ML estimates (not simulated directly).

With ML-DFT-HSE06, we obtain for $\mathrm{Nb_{Zr}}$ in ordered Hf$_{0.75}$Zr$_{0.25}$O$_2$ [I$\bar{4}$2m, tetragonal] (remark: further charges may be stable) a transition level above valence band (0/-1) of 4.4 eV.

With ML-r2SCAN+rVV10, we obtain for single-layer InSe in contact with RuO$_2$ (110) a unrelaxed work of separation of 0.4 J/m².

Calculations on the junction between BiLuO$_3$ and BaSnO$_3$, (001) orientation, at the in-plane lattice constant of Ba$_{0.5}$Pb$_{0.5}$TiO$_3$ with an ML model of a dielectric-dependent hybrid+SOC (remark: this method failed a lab check) yield an electron barrier from the first layer into the second of -1.8 eV.

Calculations on $\mathrm{O_{P}}$ in ordered Mg$_3$Sb$_{1.5}$P$_{0.5}$ [Ia$\bar{3}$, cubic] with ML-r2SCAN with HSE06 band edges (remark: further charges may be stable) yield a transition level above valence band (0/-1) of 1.4 eV.

With ML-DFT-r2SCAN, we obtain for the (1 1 1) facet of LiAl$_3$As$_2$Te$_2$ [P$\bar{4}$m2, tetragonal] an ionization potential of 5.4 eV.

Calculations on a neutral Ta vacancy defect in B1 Be1 C1 Ru3 Ta2 [P4$_2$mc, tetragonal] (Ta-rich conditions) with ML-DFT-r2SCAN yield a formation energy of 4.0 eV.

With ML-r2SCAN+rVV10, we obtain for the Ag$_3$PSe$_4$ (010)/Re (0001) interface (remark: this method failed a lab check) a work of separation of 2.2 J/m².

With ML-DFT-r2SCAN, we obtain for Ni$_4$CuAl$_3$ intermetallic [Cmmm, orthorhombic] a shear modulus of 71 GPa.

With ML-DFT-r2SCAN, we obtain for amorphous Si$_{0.63}$Al$_{0.23}$Lu$_{0.14}$O$_{1.81}$ (remark: a learned potential made the glass) a static dielectric constant of 5.8.

Calculations on R-3m RbLaS2(10-14) on Fm-3m BaO(100) with ML-r2SCAN+rVV10 with HSE06 band edges yield a valence offset (film less substrate) of 0.3 eV.

Calculations on HfGe$_2$ in contact with 6H-SiC (000$\bar{1}$) with ML-r2SCAN with HSE06 band edges (remark: this method failed a lab check) yield an electron barrier of 1.3 eV.

Calculations on amorphous Sn$_{0.52}$Al$_{0.23}$Zn$_{0.15}$Hf$_{0.1}$O$_{1.74}$ with ML-r2SCAN+rVV10 (remark: a learned potential made the glass) yield a formation energy of -2.2 eV/atom.